compound  symmetry  system  theory  remark  E_vac − E_VBM [eV]
K3Tl3Ag6Te4Se2  P-1  (001) surface, from the bulk band edges  ML-r2SCAN  -  3.77
Rb2BeSe2  Ibam  (021) surface, from the bulk band edges  ML-HSE06  -  3.98
Ba2Y2O5  C2/c, no. 15  (110) facet, from the bulk band edges  ML-HSE06  -  4.65
Cs2TiF6 (cesium hexafluorotitanate)  P-3m1, no. 164  (0001) facet, from the bulk band edges  ML-HSE06  -  9.31
Cs2CaCo(CN)6  Fm-3m, no. 225  (110) facet, from the bulk band edges  ML-r2SCAN  -  6.36
C9H12Cu2N8O3  P-1, no. 2  (11-1) facet, from the bulk band edges  ML-r²SCAN+rVV10  -  5.34
LaBaAuP2  P3m1, no. 156  (11-20) facet, from the bulk band edges  ML-HSE06  -  3.23
C5H10N7NaO2  P-1, no. 2  (110) facet, from the bulk band edges  ML-HSE06  -  7.55
Ba3Co3Fe2O12  Ia-3d, no. 230  (110) facet, from the bulk band edges  ML-r²SCAN+U  -  4.94
Ca2Fe(SO4)2·4H2O  P-1, no. 2  (011) facet, from the bulk band edges  ML-HSE06  -  5.46
RbYMgTe3  Cmcm, no. 63  (041) facet, from the bulk band edges  ML-r²SCAN+rVV10  -  4.79
ErSeF  P4/nmm, no. 129  (101) facet, from the bulk band edges  ML-HSE06  4f levels left out  6.38
LiSrYbAlSbSe2  P6_3/mmc, no. 194  (11-24) facet, from the bulk band edges  ML-HSE06  -  3.84
RaSO4  Pnma  (210) surface, from the bulk band edges  ML-HSE06  -  8.49
H7C4NO4  R-3  (10-10) surface, from the bulk band edges  ML-r2SCAN  -  6.72
SnGe2O6  C2/c, no. 15  (11-1) facet, from the bulk band edges  ML-r2SCAN  -  8.88
SbO(PO4)  P4/n, no. 85  (001) facet, from the bulk band edges  ML-HSE06  -  10.57
SrCu4S3  Cmcm, no. 63  (130) facet, from the bulk band edges  ML-HSE06  -  4.37
BaGa2O4 (barium gallate)  P2_1/c, no. 14  (100) facet, from the bulk band edges  ML-HSE06  -  6.71
C20H12N2O8  P-1, no. 2  (1-11) facet, from the bulk band edges  ML-HSE06  -  6.59
RaNd2PdO5  P4/mbm, no. 127  (100) facet, from the bulk band edges  ML-r2SCAN  4f levels left out  2.90
UCl2F  Cmcm  (130) surface, from the bulk band edges  ML-r2SCAN  -  4.10
ordered Sr0.5Ca0.5VSnPO8  C2/m, no. 12  (10-1) facet, from the bulk band edges  ML-r2SCAN  -  8.02
Sr3CaAu2O9  P6_3/mmc, no. 194  (10-10) facet, from the bulk band edges  ML-r2SCAN  -  4.52